Output of a DFT surrogate for possibly hypothetical materials (not calculations).

Crystal & Symmetry & Method & Reflectivity (650 nm) [%] \\
\hline
CoRhCd$_{2}$Sc$_{4}$ & R$\bar{3}$m, No. 166 & ML-DFT-r2SCAN & 48.3 \\
Al$_{8}$Au$_{3}$Sr$_{3}$ & C2/m, No. 12 & ML-DFT-r2SCAN & 60.6 \\